Learned estimates of DFT results for possibly hypothetical materials (not simulated directly).

With ML-DFT-r2SCAN, we obtain for Ba4SrF10 [I4/m] a r2SCAN electronic dielectric constant of 2.25.
With ML-DFT-r2SCAN, we obtain for tetragonal Sr3YNbCr3O16 [P4/nmm, No. 129] a r2SCAN electronic dielectric constant of 3.68.
With ML-DFT-r2SCAN, we obtain for triclinic CsRb3Co3Hg2Au [P-1, No. 2] a high-frequency dielectric constant of 7.75.
With ML-DFT-HSE06, we obtain for tetragonal Li2Be2AsP [P4/nmm, No. 129] a high-frequency dielectric constant of 7.77.
Calculations on monoclinic KInSb3P [P21/m, No. 11] with ML-DFT-HSE06 yield a high-frequency dielectric constant of 10.4.
Calculations on SrGeSe3 [R-3] with ML-r2SCAN+rVV10 and HSE06 yield a high-frequency dielectric constant of 5.91.
With ML-PBEsol+U, on the structure from r2SCAN+rVV10, we obtain for orthorhombic Fe2Sb2Pb4Se5S5 [Pnma, No. 62] a high-frequency dielectric constant of 14.2.
With ML-DFT-HSE06, we obtain for orthorhombic Li3LaAs2 [Pmn21, No. 31] a high-frequency dielectric constant of 9.5.
With ML-DFT-HSE06, we obtain for triclinic In2TeS5 [P1, No. 1] a high-frequency dielectric constant of 5.87.
With ML-DFT-r2SCAN, we obtain for Ba3OsO7 [P-421m] a high-frequency dielectric constant of 5.31.
Calculations on rhombohedral MgCdO2 [R-3m, No. 166] with ML-DFT-r2SCAN yield a high-frequency dielectric constant of 4.16.
Calculations on tetragonal Mg2GeSe2O [I-42d, No. 122] with ML-DFT-r2SCAN yield a high-frequency dielectric constant of 7.68.